ML estimates (not first-principles results):

1. Sr0.5Pb0.5HfO3/Y0.5Bi0.5ScO3 heterojunction (substrate: BaSnO3(001)): an ML model of a dielectric-dependent hybrid + SOC (remark: this method failed a lab check) electron barrier from the first layer into the second -0.2 eV
2. SrHf0.5Ti0.5O3/CaZrO3 heterojunction (substrate: SrSnO3(001)): an ML model of a dielectric-dependent hybrid + SOC (remark: this method failed a lab check) electron barrier from the first layer into the second 1.2 eV
3. SrZr0.25Ti0.75O3/Ba0.5Sr0.5Sn0.75Ge0.25O3 heterojunction (substrate: CaZr0.75Ti0.25O3(001)): an ML model of a dielectric-dependent hybrid + SOC (remark: this method failed a lab check) electron barrier from the first layer into the second -0.7 eV
4. La0.5Y0.5Al0.5In0.5O3/Na0.5Ag0.5SbO3 heterojunction (substrate: CaTiO3(001)): an ML model of a dielectric-dependent hybrid + SOC (remark: this method failed a lab check) electron barrier from the first layer into the second -4.0 eV
5. NaTa0.5Nb0.5O3/AgTa0.25Nb0.75O3 heterojunction (substrate: SrTiO3(001)): an ML model of a dielectric-dependent hybrid + SOC (remark: this method failed a lab check) electron barrier from the first layer into the second -0.6 eV
6. BaSnO3/La0.5Y0.5ScO3 heterojunction (substrate: BaSnO3(001)): an ML model of a dielectric-dependent hybrid + SOC (remark: this method failed a lab check) electron barrier from the first layer into the second 3.5 eV
7. β-(In0.25Ga0.75)2O3/β-Ga2O3 heterojunction (substrate: β-Ga2O3(010)): an ML model of a dielectric-dependent hybrid + SOC (remark: this method failed a lab check) electron barrier from the first layer into the second 0.5 eV
8. Ca0.5Pb0.5GeO3/YScO3 heterojunction (substrate: LSAT(001)): an ML model of a dielectric-dependent hybrid + SOC (remark: this method failed a lab check) electron barrier from the first layer into the second 3.9 eV
9. β-AlIn0.25Ga0.75O3/β-Al0.75In0.5Ga0.75O3 on β-Al0.5In0.25Ga1.25O3(−201): an ML model of a dielectric-dependent hybrid + SOC (remark: this method failed a lab check) electron barrier from the first layer into the second -0.4 eV
10. β-Al1.25Ga0.75O3/β-Al0.25In0.5Ga1.25O3 on β-Al1.5Ga0.5O3(010): an ML model of a dielectric-dependent hybrid + SOC (remark: this method failed a lab check) electron barrier from the first layer into the second -1.8 eV
11. Ba0.5Pb0.5ZrO3/BaSnO3 heterojunction (substrate: BaZrO3(001)): an ML model of a dielectric-dependent hybrid + SOC (remark: this method failed a lab check) electron barrier from the first layer into the second -2.5 eV
12. NaSbO3/SrHf0.25Ge0.75O3 heterojunction (substrate: AgNbO3(001)): an ML model of a dielectric-dependent hybrid + SOC (remark: this method failed a lab check) electron barrier from the first layer into the second 2.2 eV
13. β-Al0.75In0.5Ga0.75O3/β-Al0.75In0.25GaO3 heterojunction (substrate: β-Ga2O3(010)): an ML model of a dielectric-dependent hybrid + SOC (remark: this method failed a lab check) electron barrier from the first layer into the second 0.6 eV
14. Sr0.5Pb0.5SnO3/NaTa0.5Sb0.5O3 on KTaO3(001): an ML model of a dielectric-dependent hybrid + SOC (remark: this method failed a lab check) electron barrier from the first layer into the second 0.4 eV
15. LaScO3/PbZr0.25Ti0.75O3 heterojunction (substrate: Sr0.5Ca0.5Zr0.75Ti0.25O3(001)): an ML model of a dielectric-dependent hybrid + SOC (remark: this method failed a lab check) electron barrier from the first layer into the second -2.8 eV
16. BiScO3/SrTiO3 heterojunction (substrate: AgNbO3(001)): an ML model of a dielectric-dependent hybrid + SOC (remark: this method failed a lab check) electron barrier from the first layer into the second -0.8 eV
17. β-AlIn0.25Ga0.75O3/β-(Al0.75In0.25)2O3 heterojunction (substrate: β-In0.25Ga1.75O3(010)): an ML model of a dielectric-dependent hybrid + SOC (remark: this method failed a lab check) electron barrier from the first layer into the second 0.2 eV
18. KTaO3/LaAl0.5Y0.5O3 heterojunction (substrate: SrTiO3(001)): an ML model of a dielectric-dependent hybrid + SOC (remark: this method failed a lab check) electron barrier from the first layer into the second 3.1 eV
19. β-Al1.5In0.25Ga0.25O3/β-AlIn0.5Ga0.5O3 on β-Al0.5In0.5GaO3(−201): an ML model of a dielectric-dependent hybrid + SOC (remark: this method failed a lab check) electron barrier from the first layer into the second -0.6 eV
20. SrZrO3/PbZr0.5Ti0.5O3 heterojunction (substrate: GdScO3(001)): an ML model of a dielectric-dependent hybrid + SOC (remark: this method failed a lab check) electron barrier from the first layer into the second -1.3 eV
21. KTa0.25Sb0.75O3/SrHf0.5Ge0.5O3 heterojunction (substrate: K0.5Ag0.5TaO3(001)): an ML model of a dielectric-dependent hybrid + SOC (remark: this method failed a lab check) electron barrier from the first layer into the second 3.9 eV
22. Ba0.5Ca0.5Hf0.25Ti0.75O3/KNb0.25Sb0.75O3 heterojunction (substrate: SrGeO3(001)): an ML model of a dielectric-dependent hybrid + SOC (remark: this method failed a lab check) electron barrier from the first layer into the second -0.5 eV
23. β-Al0.25In0.5Ga1.25O3/β-Al0.75In0.5Ga0.75O3 on β-Ga2O3(−201): an ML model of a dielectric-dependent hybrid + SOC (remark: this method failed a lab check) electron barrier from the first layer into the second 0.2 eV
24. β-(Al0.25Ga0.75)2O3/β-Al0.25In0.25Ga1.5O3 heterojunction (substrate: β-Al0.75Ga1.25O3(010)): an ML model of a dielectric-dependent hybrid + SOC (remark: this method failed a lab check) electron barrier from the first layer into the second -0.6 eV